Approximate values: calculated results with some random noise added.

For reference, the approximate r²SCAN E(+/2+) - E_VBM for the Ca_Al-Zr_Al complex in wurtzite AlN is 0.56 eV.
In the case of a crystalline Mo3Pt/amorphous Al2O3 gate stack, with 2 interfacial O atoms per nm² (remark: a learned potential made the glass), the unrelaxed work of separation from approximate r²SCAN is 2.44 J m-2.
For a vacancy of O next to a vacancy of O in HfZrO4 (Pc, an ordered alloy), the approximate PBE0 pair binding energy (energy released on pairing) for V_O (q = -2) + V_O (q = -2) -> (V_O-V_O) (q = -4) is about 0.24 eV.
Result for a BaCr/amorphous ZrO2 gate stack (remark: a learned potential made the glass), approximate r²SCAN level, unrelaxed work of separation: 2.7 J m-2.
Density functional theory with approximate PBE0 puts the pair binding energy (energy released on pairing) for Cl_O (q = 0) + Hf_Zr (q = 0) -> (Cl_O-Hf_Zr) (q = 0) for the Cl_O-Hf_Zr complex in m-ZrO2 at about 0.1 eV.
If approximate HSE06 is used for the Si_In-Ti_In complex in bixbyite In2O3 (#206), the resulting pair binding energy (energy released on pairing) for neutral defects is 0.49 eV.
Modelling Co in Al at 850 K with approximate r²SCAN, one finds that the Gibbs free energy of grain boundary segregation is about -0.69 eV.
For Sb for Si in plane 2 (site 2, with 2 Ge and 2 Si as neighbours) at a contact of amorphous Ti0.50(Si,Ge)0.50 on Si0.5Ge0.5, wide sample 7, the E_seg (bulk → site) at the approximate r2SCAN (VASP, relaxed) level of theory is about -0.9 eV.
